Machine-learning estimates, not calculations

* YB$_4$(001) (P4/mbm)/PtO$_2$(110) (Pnnm) junction: ML-predicted r2SCAN+rVV10 (remark: this method failed a lab check: work of separation) work of separation 5.5 J/m²
* film of Cr(110) on SrHfO$_3$(001) (orthorhombic perovskite type): ML-predicted r2SCAN+rVV10 (remark: this method failed a lab check: a work of adhesion's change between two substrates) work of separation 2.1 J/m²
* SrPd$_2$(111) (Fd$\bar{3}$m)/ScNi$_2$(111) (Fd$\bar{3}$m) junction: ML-predicted r2SCAN+rVV10 work of separation 2.6 J/m²
* Cr$_2$AlC(10$\bar{1}$0) (P6$_3$/mmc)/WSe$_2$(0001) (P6$_3$/mmc) junction: ML-predicted r2SCAN+rVV10 (remark: this method failed a lab check: work of separation) work of separation 0.5 J/m²
* NbTe$_2$(20$\bar{1}$) (C2/m)/MoB(001) (I4$_1$/amd) junction: ML-predicted r2SCAN+rVV10 work of separation 1.5 J/m²
* NdHg(111) (Pm$\bar{3}$m)/CuAu(110) (P4/mmm) junction: ML-predicted r2SCAN+rVV10 work of separation 2.3 J/m²
* Cu$_3$Au(111) (Pm$\bar{3}$m)/YVO$_4$(110) (I4$_1$/amd) junction: ML-predicted r2SCAN+rVV10 (remark: this method failed a lab check: work of separation) work of separation 0.7 J/m²
* Ba$_2$Nb$_5$O$_9$(001) (P4/mmm)/LaCuO$_2$(01$\bar{1}$2) (R$\bar{3}$m) junction: ML-predicted r2SCAN+rVV10 (remark: this method failed a lab check: work of separation) work of separation 1.1 J/m²
* film of Ga(010) on ZrSi$_2$(001) (C49 type): ML-predicted r2SCAN+rVV10 (remark: this method has passed no lab check, and failed one on pairs that react) work of separation 2 J/m²
* MnPd(001) (P4/mmm)/ZnTe(100) (F$\bar{4}$3m) junction: ML-predicted r2SCAN+rVV10 (remark: this method failed a lab check: work of separation) work of separation 1.7 J/m²
* TiAl(110) (P4/mmm)/Co(0001) (P6$_3$/mmc) junction: ML-predicted r2SCAN+rVV10 work of separation 4.1 J/m²
* BN(0001) (P6$_3$/mmc)/Ca$_2$SiO$_4$(100) (Pnma) junction: ML-predicted r2SCAN+rVV10 work of separation 0.4 J/m²